Surrogate-model predictions

crystal; functional; remark; work of separation [J/m²]
bcc V(100)/tetragonal Cu₂ZnGeS₄(110); surrogate r2SCAN+rVV10; this method failed a lab check: work of separation; 3
cubic YMg(100)/orthorhombic Cu₂GeTe₃(101); surrogate r2SCAN+rVV10; -; 2.8
hexagonal MoC(11-20)/ε-GaSe(0001); surrogate r2SCAN+rVV10; this method failed a lab check: work of separation; 0.7
hexagonal MoC(10-10)/pyrite-type PdSb₂(100); surrogate r2SCAN+rVV10; -; 2
orthorhombic Rh₂S₃(001)/rhombohedral KHoS₂(10-14); surrogate r2SCAN+rVV10; -; 0.8
fcc Ni(110)/tetragonal TeO₂(100); surrogate r2SCAN+rVV10; this method failed a lab check: work of separation; 1.7
orthorhombic Cu₃Sn(001)/rock-salt ThP(100); surrogate r2SCAN+rVV10; -; 1.6
hexagonal InN(10-10)/cubic ZnS(110); surrogate r2SCAN+rVV10; -; 0.9
Cr(110)–AlF₃(10−10) interface; surrogate r2SCAN+rVV10; this method failed a lab check: a work of adhesion's change between two substrates; 0.9
hexagonal TaSi₂(10-10)/orthorhombic BaCu₂Se₂(001); surrogate r2SCAN+rVV10; this method failed a lab check: work of separation; 2.4
Pnnm FeP2(001) on Pm-3m TlCl(110); surrogate r2SCAN+rVV10; -; 0.9
tetragonal NbTe₄(100)/cubic CdTe(110); surrogate r2SCAN+rVV10; this method failed a lab check: work of separation; 0.3
Fm-3m ThO2(110) on Fd-3m MgAl2O4(110); surrogate r2SCAN+rVV10; -; 1.5
Be(0001)–ZnTiO₃(10−14) interface; surrogate r2SCAN+rVV10; this method failed a lab check: a work of adhesion's change between two substrates; 1.4
antifluorite Na₂O(111)/rhombohedral NaInS₂(10-11); surrogate r2SCAN+rVV10; -; 0.5
P63/mmc TaS2(0001) on Fm-3m ErAs(100); surrogate r2SCAN+rVV10; -; 1
P4132 Ta3Al2C(110) on C2/m NbAs2(20-1); surrogate r2SCAN+rVV10; -; 3
orthorhombic ThS₂(001)/tetragonal Ba₂PbO₄(001); surrogate r2SCAN+rVV10; -; 1.6
Pm-3n V3Ge(111) on Pm-3n V3Sb(111); surrogate r2SCAN+rVV10; -; 5.1
orthorhombic Cu₂SnTe₃(101)/hexagonal Mo₂GaC(0001); surrogate r2SCAN+rVV10; -; 2.8
SnSe(100) [Pnma]/CaFe2O4-type SrIn₂O₄(100); surrogate r2SCAN+rVV10; -; 1.2
cubic ZnSe(110)/half-Heusler DyNiSb(110); surrogate r2SCAN+rVV10; -; 1
fcc Co(110)/orthorhombic Nb₃B₄(001); surrogate r2SCAN+rVV10; -; 4.1
cubic Nb₃Ge(111)/trigonal MgCl₂(0001); surrogate r2SCAN+rVV10; this method failed a lab check: work of separation; 0.5